Approximate values from a learned model for real and hypothetical materials (not simulated directly).

orthorhombic ZrIr₂As₂ (011) surface (space group Cmmm, #65) by ML-r2SCAN -> workfunction 4.6 eV
LaZn on α-Ga2O3(0001) by ML-r2SCAN -> areal energy density of the interface -4.5 J/m^2
hexagonal Ti (space group P6₃/mmc, #194), dilute Co dopant by ML-r2SCAN -> heat of solution ΔH_sol from the pure element 0.6 eV
monoclinic Ba₃Ge₃S₇ (space group Cm, #8) by ML-r²SCAN+rVV10 -> elastic shear modulus 17 GPa
amorphous Y65B35 oxide by ML-r²SCAN+rVV10 (remark: a learned potential made the glass) -> Young modulus 101 GPa
monolayer MoS2 on PdTe2 by ML-r²SCAN+rVV10 with HSE06 band edges (remark: this method failed a lab check) -> Schottky barrier height for electrons 0.7 eV
In0.5625Al0.4375As0.625P0.375/GaAs0.3125Sb0.6875 on InP(001) by ML-HSE06 with spin–orbit coupling (remark: this method failed a lab check) -> ΔEc (second layer relative to the first layer) 0.0 eV
Lu₀.₇La₀.₃O₁.₅–GaN interface by ML-r²SCAN with hybrid band edges (remark: a learned potential made the glass; this method failed a lab check) -> conduction band offset (CBO, the insulator relative to the semiconductor) 1.5 eV
YCuS₂(100)/CdCl₂(0001) interface by ML-r²SCAN+rVV10 (remark: this method failed a lab check) -> work of separation W_sep 0.2 J/m^2
orthorhombic Ta₄IrTe₄ (space group Pbam, #55), V_Ir⁰ center, Ir-rich limit by ML-r²SCAN+rVV10 -> defect formation enthalpy ΔHf 3.0 eV
tetragonal TiPdCo₂ (space group P4/mmm, #123) by ML-r2SCAN -> bulk modulus B0 181 GPa
monoclinic LaYPd₆Ru₈ (space group C2/m, #12) by ML-r2SCAN -> elastic shear modulus 73 GPa
hexagonal NaPd₃Si₂ (space group P6/mmm, #191) by ML-r2SCAN -> intraband plasma frequency 5.0 eV
orthorhombic Ba₅PdAu₂O (110) surface (space group Cmc2₁, #36) by ML-LDA -> E_surf 0.5 J/m^2
cubic YNi₃P₂Pt₃ (space group Pa3̄, #205) by ML-r2SCAN -> ΔEf -0.7 eV/atom
cubic Mn (space group I4̄3m, #217), dilute Bi dopant by ML-r2SCAN -> heat of solution ΔH_sol from the pure element 0.7 eV
BiIrS3 (space group P21/m), (001) surface by ML-r²SCAN+D4 -> valence band maximum below the vacuum level 5.3 eV
tetragonal YIr₆ (201) surface (space group P4/nbm, #125) by an ML model of the study of adsorption in HSE06+D4 (starting from r²SCAN's structures) -> E_ads(H) from HSE06+D4 -1.0 eV
monoclinic YAg₂HSeO₂ (space group P2₁/c, #14) by ML-r²SCAN+rVV10 -> average electron effective mass 0.3 m_0
cubic Co₂RhSi (211) surface (space group F4̄3m, #216) by ML-r2SCAN -> E_surf 2.2 J/m^2
Ga₁₆Sb₁₃Te₇₁ glass by ML-r²SCAN+rVV10 (remark: a learned potential made the glass) -> Young modulus 22 GPa
Hf impurity in HCP Co at T = 550 K by ML-r2SCAN -> segregation free energy at grain boundaries (ΔF_seg) -0.7 eV
PbZr₀.₂₅Ti₀.₇₅O₃/Na₀.₅Ag₀.₅TaO₃ heterostructure, strained to SrTiO₃ (001) by an ML model of a dielectric-dependent hybrid with spin–orbit coupling (remark: this method failed a lab check) -> ΔEv (first layer relative to the second layer) 0.6 eV